Estimates, from a fitted model

For each compound: ML-estimated C44 [GPa]; ML-estimated highest Raman-active frequency [cm⁻¹]; ML-estimated melting point T_m [K]; ML-estimated Debye temperature θ_D [K]; ML-estimated indentation hardness [GPa]
Li2PdBr6 7.2, 316, 580, 153, 0.98
SrLiF3 50, 397, 1200, 470, 1.51
SbO 27.1, 561, 1100, 255, 3.03
Fe-Ni compound Fe$_{0.92}$Ni$_{3.08}$ 127, 289, 1700, 457, 1.50
K$_{8}$Mn$_{3}$AgBiF$_{24}$ 13.3, 623, 810, 247, 1.76
Ta-Ru compound Ta$_{0.7}$Ru$_{1.3}$ 94, 236, 2400, 339, 7.6
La3Zn2Br4Cl9 11.9, 270, 820, 198, 1.03
NiO$_{3}$Si 82, 1001, 1800, 663, 9.7
yttrium cadmium oxide (Y$_{2}$CdO$_{4}$) 54, 593, 2200, 399, 6.5
yttrium neodymium silicide (Y$_{0.9}$Nd$_{0.1}$Si$_{1.67}$) 57, 410, 1700, 422, 6.1
beryllium mercury telluride (Be$_{2}$Hg$_{7}$Te$_{9}$) 23.9, 430, 940, 154, 0.81
zinc hydride (ZnH$_{3}$) 10.0, 2346, 300, 300, 1.59
cesium zinc fluoride (CsZnF$_{3}$) 22.3, 415, 990, 272, 1.90
lead magnesium niobium sulfide (Pb$_{3}$MgNb$_{2}$S$_{9}$) (Pm-3m) 26.0, 420, 1200, 231, 1.96
Ta-V-Mo compound TaVMo 57, 306, 2400, 326, 5.1
dysprosium lutetium vanadium oxide (Dy$_{0.9}$Lu$_{0.1}$VO$_{4}$) 47.6, 890, 2000, 416, 6.7